Surrogate-model predictions

ML-r²SCAN+rVV10 predicts that the interface between Zn(0001) and O-terminated PtCoO₂(0001) (remark: this method has passed no lab check, and failed one on pairs that react) has an interfacial work of separation of 2.7 J m⁻².
ML-r²SCAN+rVV10 predicts that a Pt₃Te₄(0001) [R3̄m]/ZrTe₂(0001) [P3̄m1] junction has an interfacial work of separation of 0.4 J m⁻².